A fitted model's guesses

| Crystal | Space group | Method | Electron m* (∥ c) [mₑ] |
|---|---|---|---|
| trigonal Sr3Ga2ThO8 | P-3m1, trigonal | ML-r²SCAN | 0.46 |
| hexagonal La3MgYS7 | P63, hexagonal | ML-r²SCAN | 0.83 |
| Zr2H8Hg3NSb3Te8 | Aem2 | ML-r2SCAN+rVV10 | 0.93 |
| Cs2NiS2 | Immm | ML-r2SCAN+rVV10 | 8.3 |
| trigonal BaLaTaO6 | P312, trigonal | ML-r2SCAN+U | 7.7 |
| tetragonal Ba4Bi2O | I4mm, tetragonal | ML-r2SCAN+rVV10 | 1.20 |
| orthorhombic barium gallate | Cmc21, orthorhombic | ML-r²SCAN | 0.37 |
| orthorhombic CH3CsN2O | P212121, orthorhombic | ML-r2SCAN+rVV10 | 0.62 |
| tetragonal Sr5Eu8Zn4O21 | I4/m, tetragonal | ML-r²SCAN | 16.1 |
| orthorhombic B2Ga4O9 | Pbam, orthorhombic | ML-r²SCAN | 0.39 |
| rhombohedral chromium trioxide | R-3c, rhombohedral | ML-r²SCAN | 1.59 |
| orthorhombic CsZnGaF6 | Imma, orthorhombic | ML-r²SCAN | 0.52 |
| Np2S5 | C2/c | ML-r²SCAN | 3.8 |
| Zr11MoO24 | P3m1 | ML-r2SCAN+U | 9.5 |
| orthorhombic Ba3AgF7 | Cmcm, orthorhombic | ML-r²SCAN | 0.66 |
| orthorhombic Ca7TiN6 | Ibam, orthorhombic | ML-r²SCAN | 0.47 |
| tetragonal Ba3Cr7Mo3W2O33 | P4/mmm, tetragonal | ML-r2SCAN+U | 13.7 |
| orthorhombic Sr2EuCu2GaO7 | Ima2, orthorhombic | ML-r²SCAN | 3.4 |
| orthorhombic KLiMgS2 | Pmm2, orthorhombic | ML-r²SCAN | 0.37 |
| trigonal RbFeGaH6 | P312, trigonal | ML-r²SCAN | 1.77 |
| Gd2(GeN2)NCl | Cm | ML-r²SCAN | 1.03 |
| orthorhombic KTlCd2TeF10 | Aea2, orthorhombic | ML-r²SCAN | 1.97 |
| orthorhombic Dy3O2Br5 | Pnma, orthorhombic | ML-r²SCAN | 2.65 |
| tetragonal Cu2NiPS4 | I-4, tetragonal | ML-r²SCAN | 2.24 |
| orthorhombic Ca2MgSb2 | Cmc21, orthorhombic | ML-r2SCAN+rVV10 | 0.77 |
| monoclinic La8Cu7O19 | C2/c, monoclinic | ML-r²SCAN | 2.34 |
| tetragonal BaMg3ZrN4 | I41/a, tetragonal | ML-r²SCAN | 1.07 |
| triclinic SrCd7Mn6Cr2O23 | P1, triclinic | ML-r2SCAN+U | 1.92 |
| orthorhombic Cs2As2PdI10 | I222, orthorhombic | ML-r2SCAN+rVV10 | 1.05 |
| orthorhombic Zr3Ga4Ge6Se18S6 | I222, orthorhombic | ML-r²SCAN | 1.30 |
| tetragonal CsNa2TaSe4 | I-42m, tetragonal | ML-r2SCAN+rVV10 | 1.11 |
| tetragonal Cu2TiPS4 | I-4, tetragonal | ML-r²SCAN | 1.64 |